Estimated by a model fitted to DFT

Crystal & Method & Remark & Ideal work of separation (W_sep) [J m-2] \\
\hline
Pm-3m FeNi3(110) on P63/mmc Ru(10-11) & ML-r²SCAN+rVV10 & - & 5.13 \\
R-3m RbLaO2(0001) on P21/m PbTi3O7(001) & ML-r²SCAN+rVV10 & - & 0.58 \\
Cr(111)/SrCaGe(001) interface & ML-r²SCAN+rVV10 & this method failed a lab check: work of separation & 1.61 \\
P4/nmm InBi(001) on Pbcn V2C(110) & ML-r²SCAN+rVV10 & - & 2.91 \\